Estimates, from a fitted model

Columns: ML-estimated bandgap [electron-volts]; ML-estimated enthalpy of formation [eV/atom]; ML-estimated polycrystalline bulk modulus [GPa]
Ba₂NiMo₀.₀₈W₀.₉₂O₆ | 3.00 -2.61 150
NiSn₂P₂O₁₀ | 4.16 -2.16 110
Cu₂Sn₀.₀₄Ge₀.₉₆Se₃ (Imm2, #44) | 0.89 -0.29 61
KSbW₂O₈ | 3.57 -2.09 47
CdCuO₂ | 1.58 -1.02 120
CuAl₀.₇Ga₀.₃Te₂ | 1.68 -0.43 53
CoNdO₂ | 1.28 -2.52 130
chalcopyrite SnBeP₂ | 1.63 -0.27 80